Estimates for ideal, clean interfaces

According to surrogate r²SCAN+rVV10, the Ag(111)/orthorhombic perovskite-type CaTiO3(100) interface (remark: this method failed a lab check: a work of adhesion's change between two substrates) has a work of separation W_sep of 0.7 J m-2.
At the surrogate r²SCAN+rVV10 level, P-31c Ti3O(0001) on Im-3m Li(111) shows a work of separation W_sep of 2.4 J m-2.
According to surrogate r²SCAN+rVV10, tetragonal Ti4O5(101) on hexagonal Zr2InN(10-10) has a work of separation W_sep of 1.9 J m-2.
At the surrogate r²SCAN+rVV10 level, I41/amd Sn(100) on Pm-3m YPd3(110) shows a work of separation W_sep of 2.8 J m-2.
According to surrogate r²SCAN+rVV10, cubic AuZn(111) on cubic PrPt2(100) has a work of separation W_sep of 2.8 J m-2.
According to surrogate r²SCAN+rVV10, the Sr(001)/rhenium diboride-type ReB2(10−10) interface (remark: this method has passed no lab check, and failed one on pairs that react) has a work of separation W_sep of 2.3 J m-2.
According to surrogate r²SCAN+rVV10, monoclinic TaON(100) on hexagonal AlN(10-10) has a work of separation W_sep of 2.1 J m-2.
According to surrogate r²SCAN+rVV10, hexagonal YCu5(10-10) on cubic BaTe(100) (remark: this method failed a lab check: work of separation) has a work of separation W_sep of 1 J m-2.